Calculated results with some random noise added

{"compound": "diamond (C)", "system": "Mg on a lattice site neighboring P on a lattice site", "method": "approximate HSE06", "transition level ε(0/-) measured from the VBM [eV]": 2.64}